# A fitted model's guesses for real and hypothetical materials

compound  symmetry  theory  CBM effective mass [m_e]
AcMn₂Bi₄Cl₂₄OF  P1̄, #2  ML-r2SCAN+rVV10  6.9
ScIn3S6  C2/m  ML-r2SCAN  0.56
K₄HfAg₂ICl₉  P4/mmm, #123  ML-r2SCAN+rVV10  0.90
Pb5Zr2Ti3O15  Cm  ML-r2SCAN  2.02
Li₃PaS₄  Pc, #7  ML-r2SCAN+rVV10  14.9
SrBiSe₂F  P4/nmm, #129  ML-r2SCAN+rVV10  0.163
Cd₁₄TiSe₁₆  Pma2, #28  ML-r2SCAN+rVV10  0.150
C14H18Lu2O3S  P-1  ML-r2SCAN+rVV10  6.3
SrCd2V2O8  R-3  ML-r2SCAN  4.1
MnCo(PO₄)₂  P2₁/m, #11  ML-r2SCAN+U  2.8
Sc₂NiPdSb₂  Pm, #6  ML-r2SCAN  0.81
CuV2O6  C2/m  ML-HSE06 with spin-orbit coupling where it matters, over all directions  4.0